Estimated by a model fitted to DFT

We ran estimated r2SCAN+rVV10 on a film of cubic TmIn₃(110) on monoclinic Co₂Al₉(101) and found that its ideal work of separation is 2.27 J/m^2.

When Sr(111) on CaO(110) (rock salt structure) is calculated with estimated r2SCAN+rVV10 (remark: this method failed a lab check: a work of adhesion's change between two substrates), the ideal work of separation is 1.1 J/m^2.

When a film of tetragonal SrTiN₂(001) on cubic IrP₃(100) is calculated with estimated r2SCAN+rVV10, the ideal work of separation is 1.46 J/m^2.

When a film of tetragonal Ni₃P(110) on tetragonal BaNb₄O₆(100) is calculated with estimated r2SCAN+rVV10, the ideal work of separation is 2.68 J/m^2.